Values estimated by a neural network for possibly hypothetical materials.

Pd7GaSi2 (space group I4/mmm) by ML-r2SCAN -> bare intraband plasma frequency ħω_p 4.69 eV
RbTlO2(10-11) surface (space group R-3m) by ML-r2SCAN -> estimated energy gap at the surface 1.13 eV
In0.25Ga0.75As0.75Sb0.25–In0.0625Al0.9375As0.9375Sb0.0625 heterointerface, coherently strained to (001)-oriented InP by ML-HSE06 with spin–orbit coupling -> estimated bandgap of In0.25Ga0.75As0.75Sb0.25 0.531 eV
Hf8Zr2Al16Ni2BIr4 (space group Pbcm) by ML-r2SCAN -> volume-normalized absorption cross section of a small nanosphere in water (400–700 nm) 13.6 μm²/μm³
YCoSeO6 (space group P-31c), at 300 K by ML-r²SCAN+U -> κ_L 14.8 W/m·K
hexagonal LaSeF(10-10) on top of tetragonal AgIn5Se8(001) by ML-r²SCAN+rVV10 -> minimum interfacial distance 2.42 Å
SnSe (space group Imm2) by ML-r²SCAN+rVV10 -> c-axis electron effective mass 0.255 mₑ
Li2USe3 (space group Immm) by ML-r²SCAN+rVV10 shifted to the HSE06 gap -> n_∞ 2.48
CaVN2 (space group P4/nmm) by ML-r2SCAN -> real part ε_1 of the complex permittivity for 633 nm light 3.7
NiPtAgSb (space group F-43m) by ML-r2SCAN -> interband contribution to ε_2 at 1 eV 15.4
Ca12Ru6Al (space group Im-3) by ML-r2SCAN -> volume per atom 27.1 Å³ per atom
Co5Mn3 (space group I-4m2) by ML-r2SCAN -> single-crystal elastic constant C13 125 GPa